At the ML-r2SCAN level, La4Mg6Zn2Cu3Sn6 (R-3m) shows a largest local spin moment inside an integration sphere of 0.23 μ_B.